Compound & Functional & Remark & Interface separation energy [J/m^2] \\
\hline
RuAl (110)/Cu$_{2}$GeTe$_{3}$ (010) junction & ML-r2SCAN+rVV10 & this method failed a lab check & 2.0 \\